Provenance: each value below was estimated by a machine-learned model emulating the named method, and none was calculated or measured. Some random noise has been added.

The ML-estimated HSE06 functional places the binding energy (separated minus paired, all defects neutral) for a vacancy left by a missing Zr atom paired with the Al-on-Si substitution at nearest-neighbour distance in ZrSiO4 at about 0.50 eV.
The ML-estimated HSE06 prediction for the neutral binding energy (referenced to the two isolated neutral defects, positive if pairing is favoured) of one Se atom in place of a host O atom next to Au at an interstitial site in zircon, ZrSiO4 is 0.7 eV.
Q: What is the ML-estimated HSE06 pair binding energy (neutral charge states, negative if unbound) for substitutional Bi on the S site paired with Na at a site normally held by W at nearest-neighbour distance in monolayer WS2? A: about 1.2 eV.
Applied to a single Mo interstitial next to B occupying one Al site in Al2O3 (C2/m), ML-estimated HSE06 gives the binding energy (neutral pair relative to its separate neutral parts, positive if bound) as 2.5 eV.
Method: ML-estimated HSE06; property: binding energy (cost of moving the two defects far apart, all species neutral); structure: interstitial Ru next to an extra vanadium atom between lattice sites in 4H-SiC; value: about 2.24 eV.
The ML-estimated HSE06 number for the defect-pair binding energy of the P monovacancy paired with Sc at a site normally held by Ga at nearest-neighbour distance in GaP (remark: all defects neutral) is 1.23 eV.
As for zinc-blende AlAs with the Co interstitial sitting right next to the W_i defect, the pair stabilization energy (energy saved by combining two neutral defects into a neutral complex) with ML-estimated HSE06 comes out at about 1.23 eV.
ML-estimated HSE06 puts the pair binding energy (neutral charge states, negative if unbound) for In2O3 with interstitial Mn sitting right next to the O monovacancy at about 1.0 eV.
For the neutral-pair binding energy of H occupying one O site as a nearest neighbour of Zn at an interstitial site in La2O3, ML-estimated HSE06 yields 3.03 eV.
Turning to an interstitial Mo atom immediately neighbouring Zr on the Al sublattice in AlN (P63mc), the ML-estimated HSE06 neutral binding energy (referenced to the two isolated neutral defects, positive if pairing is favoured) amounts to 0.97 eV.
With exchange and correlation described by ML-estimated HSE06, the binding energy (neutral pair relative to its separate neutral parts, positive if bound) for Bi substituting for As directly beside the Zr_In substitutional defect in In0.5Ga0.5As, with In and Ga in alternate (001) planes (the real alloy is mostly random) is about 0.0 eV.
The short answer is that the ML-estimated HSE06 binding energy (cost of moving the two defects far apart, all species neutral) for the nearest-neighbour pair of an interstitial C atom and Ga on the Zn sublattice in ZnS is about 2.7 eV.
Turning to one N atom in an interstitial position immediately neighbouring C at an interstitial site in hexagonal La2O3, the ML-estimated HSE06 complex binding energy (sum of the two neutral formation energies minus that of the neutral pair) amounts to 2.94 eV.
If ML-estimated HSE06 is used for the Ta-on-Hf substitution as a nearest neighbour of Se on the O sublattice in monoclinic HfO2, the resulting pair dissociation energy (energy needed to split the neutral pair into isolated neutral defects) is -0.22 eV.
For Br at a site normally held by Te immediately neighbouring an extra Pd atom between lattice sites in zinc-blende CdTe, the pair stabilization energy (energy saved by combining two neutral defects into a neutral complex) at the ML-estimated HSE06 level of theory is 0.21 eV.
System: the nearest-neighbour configuration of interstitial S and substitutional C on the S site in ZnS; functional: ML-estimated HSE06; neutral-pair binding energy (positive when the pair is more stable than its separate neutral parts): 3.2 eV.
